Machine-learning estimates, not calculations

ML-predicted HSE06 gives Cl on O's site next to interstitial K in bixbyite In2O3 [Ia-3] a pair binding energy at total charge +2 of -0.32 eV.